Estimates, from a fitted model

# ML-estimated bandgap [eV]; ML-estimated formation enthalpy [eV/atom]; ML-estimated thermal conductivity [W m⁻¹ K⁻¹]; ML-estimated shear modulus μ [GPa]
orthorhombic GaFe0.95Nd0.05O3 [Pna21, #33] = 2.31 -2.00 6.0 77
GaSi2.07AgGe0.93Se8 = 2.29 -0.51 0.63 17.8
CdFeAlS2O2 = 2.02 -1.58 2.70 26.4
CsCdI3 = 3.25 -1.18 0.335 6.6
Ca0.92Mn0.08Ba2N2 = 1.03 -0.77 1.22 19.6
CsIn2CuSe4 = 1.44 -0.79 0.78 13.9
Sr2GdInTe5 = 1.39 -1.42 0.70 17.2
Nd4Te7 = 0.63 -1.57 10.2 28.9